61.1SnO<sub>2</sub>·33.7HfO<sub>2</sub>·5.3Ga<sub>2</sub>O<sub>3</sub> glass
functional: ML-r2SCAN+rVV10
remark: a learned potential made the glass
density: 7.38 g/cm³

La<sub>0.91</sub>Hf<sub>0.09</sub>O<sub>0.545</sub>N<sub>0.666</sub> glass
functional: ML-r2SCAN+rVV10
remark: a learned potential made the glass
density: 6.36 g/cm³

Si<sub>18</sub>As<sub>11</sub>Te<sub>71</sub> glass
functional: ML-r2SCAN+rVV10
remark: a learned potential made the glass
density: 4.93 g/cm³

23.5Ga<sub>2</sub>O<sub>3</sub>·46.9SiO<sub>2</sub>·29.6WO<sub>3</sub> glass
functional: ML-r2SCAN+rVV10
remark: a learned potential made the glass
density: 3.99 g/cm³

non-crystalline Fe<sub>62</sub>Al<sub>19</sub>Si<sub>7</sub>B<sub>12</sub>
functional: ML-DFT-r2SCAN
remark: a learned potential made the glass
density: 6.19 g/cm³

60Ta<sub>2</sub>O<sub>5</sub>·32SiO<sub>2</sub>·8HfO<sub>2</sub> glass
functional: ML-r2SCAN+rVV10
remark: a learned potential made the glass
density: 6.52 g/cm³

In<sub>17</sub>Ge<sub>42</sub>Sb<sub>20</sub>Se<sub>21</sub> glass
functional: ML-r2SCAN+rVV10
remark: a learned potential made the glass
density: 5.62 g/cm³

AlO<sub>0.488</sub>N<sub>0.674</sub> glass
functional: ML-r2SCAN+rVV10
remark: a learned potential made the glass
density: 3.08 g/cm³

non-crystalline Fe<sub>85</sub>In<sub>3</sub>P<sub>12</sub>
functional: ML-DFT-r2SCAN
remark: a learned potential made the glass
density: 7.37 g/cm³

Ge<sub>14</sub>Sb<sub>9</sub>Te<sub>77</sub> glass
functional: ML-r2SCAN+rVV10
remark: a learned potential made the glass
density: 5.62 g/cm³

non-crystalline Ti<sub>69</sub>Zr<sub>19</sub>Si<sub>12</sub>
functional: ML-DFT-r2SCAN
remark: a learned potential made the glass
density: 4.98 g/cm³

Ge<sub>43</sub>P<sub>25</sub>Te<sub>32</sub> glass
functional: ML-r2SCAN+rVV10
remark: a learned potential made the glass
density: 4.94 g/cm³

Ge<sub>41</sub>P<sub>4</sub>Te<sub>55</sub> glass
functional: ML-r2SCAN+rVV10
remark: a learned potential made the glass
density: 5.41 g/cm³

Co<sub>9</sub>B<sub>22</sub>P<sub>69</sub> glass
functional: ML-DFT-r2SCAN
remark: a learned potential made the glass
density: 3.83 g/cm³

81.7ZnO·13.6SiO<sub>2</sub>·4.7In<sub>2</sub>O<sub>3</sub> glass
functional: ML-r2SCAN+rVV10
remark: a learned potential made the glass
density: 5.21 g/cm³

amorphous Al45Mg25Fe19Te11 oxide
functional: ML-r2SCAN+rVV10
remark: a learned potential made the glass
density: 3.85 g/cm³

amorphous Ge55Se29S16
functional: ML-r2SCAN+rVV10
remark: a learned potential made the glass
density: 4.50 g/cm³

Ti<sub>14</sub>Ta<sub>9</sub>Te<sub>77</sub> glass
functional: ML-r2SCAN+rVV10
remark: a learned potential made the glass
density: 5.79 g/cm³

Ti<sub>21</sub>Te<sub>30</sub>Se<sub>49</sub> glass
functional: ML-r2SCAN+rVV10
remark: a learned potential made the glass
density: 4.83 g/cm³

Al<sub>0.51</sub>Hf<sub>0.35</sub>Zr<sub>0.14</sub>O<sub>0.698</sub>N<sub>0.698</sub> glass
functional: ML-r2SCAN+rVV10
remark: a learned potential made the glass
density: 6.30 g/cm³

71.3SiO<sub>2</sub>·17Y<sub>2</sub>O<sub>3</sub>·11.7ZrO<sub>2</sub> glass
functional: ML-r2SCAN+rVV10
remark: a learned potential made the glass
density: 3.52 g/cm³

amorphous As27Ge39S27Te7
functional: ML-r2SCAN+rVV10
remark: a learned potential made the glass
density: 4.35 g/cm³

amorphous Zr88B7Si5
functional: ML-DFT-r2SCAN
remark: a learned potential made the glass
density: 6.34 g/cm³

non-crystalline Nb<sub>61</sub>Si<sub>39</sub>
functional: ML-DFT-r2SCAN
remark: a learned potential made the glass
density: 6.84 g/cm³

44.9Y<sub>2</sub>O<sub>3</sub>·37.7ZrO<sub>2</sub>·17.4SiO<sub>2</sub> glass
functional: ML-r2SCAN+rVV10
remark: a learned potential made the glass
density: 4.99 g/cm³

Nb<sub>23</sub>Te<sub>21</sub>Se<sub>56</sub> glass
functional: ML-r2SCAN+rVV10
remark: a learned potential made the glass
density: 4.97 g/cm³

(ZrO<sub>2</sub>)<sub>0.52</sub>(HfO<sub>2</sub>)<sub>0.35</sub>(TiO<sub>2</sub>)<sub>0.13</sub> glass
functional: ML-r2SCAN+rVV10
remark: a learned potential made the glass
density: 6.74 g/cm³

(TiO<sub>2</sub>)<sub>0.91</sub>(GeO<sub>2</sub>)<sub>0.09</sub> glass
functional: ML-r2SCAN+rVV10
remark: a learned potential made the glass
density: 3.95 g/cm³

amorphous W81Ta12N7
functional: ML-DFT-r2SCAN
remark: a learned potential made the glass
density: 16.65 g/cm³

47.1Al<sub>2</sub>O<sub>3</sub>·44.1SiO<sub>2</sub>·8.8HfO<sub>2</sub> glass
functional: ML-r2SCAN+rVV10
remark: a learned potential made the glass
density: 3.32 g/cm³

Ir<sub>24</sub>Pt<sub>6</sub>Si<sub>70</sub> glass
functional: ML-DFT-r2SCAN
remark: a learned potential made the glass
density: 7.84 g/cm³

53.5Ta<sub>2</sub>O<sub>5</sub>·25.2SiO<sub>2</sub>·17.3ZrO<sub>2</sub>·3.9Ga<sub>2</sub>O<sub>3</sub> glass
functional: ML-r2SCAN+rVV10
remark: a learned potential made the glass
density: 6.39 g/cm³